Formula, Space group, Case, Method, Remark, Result
"Fm-3m CaSe(100) grown on Pm-3m ScF3(100), fit 2", -, -, ML-r2SCAN+rVV10, this method failed a lab check, ideal work of separation 0.66 J/m2
C1 Cr2 Si2 Sr1, P4/mmm, (113) surface, ML-r2SCAN meta-GGA, -, vacuum work function 3.65 eV
CaCoSn2, Pbcm, -, ML-r2SCAN meta-GGA, -, rigidity modulus 38.7 GPa
a-S29Sb10Se61, -, -, ML-r2SCAN+D3, a learned potential made the glass, formation energy 0.04 eV atom⁻¹
Ru6 Ti5 Zr1, Immm, (112) surface, ML-RPBE, -, RPBE-calculated hydrogen adsorption energy ΔE_H* -0.80 eV
BaSrAu4, I-42m, -, ML-r2SCAN meta-GGA, -, Drude plasma energy ħΩ_p 3.59 eV
Fm-3m TaN(100) grown on F-43m SiGe(110), -, -, ML-r2SCAN+rVV10, this method failed a lab check, ideal work of separation 2.02 J/m2
AgCd2InSe4, Pnnm, -, ML-r2SCAN and r2SCAN+rVV10, -, static dielectric constant κ 10.7
Cd3 Cl3 P1, Pm, -, an ML model of an optimally tuned hybrid with spin-orbit coupling, -, predicted bandgap 3.03 eV
a-Ca0.3Al0.29Si0.27B0.14O1.485, -, -, ML-r2SCAN with HSE06's shift, a learned potential made the glass; this method failed a lab check, predicted Tauc gap energy ET 6.33 eV
Nb1 Rb2 S12 Se6 Ti6, P-31m, -, ML-r2SCAN+rVV10, -, bulk modulus B0 26.9 GPa
amorphous Ni46Sn24Si17Ga13 oxide, -, -, ML-r2SCAN with HSE06's shift, a learned potential made the glass; this method failed a lab check, predicted Tauc gap energy ET 3.33 eV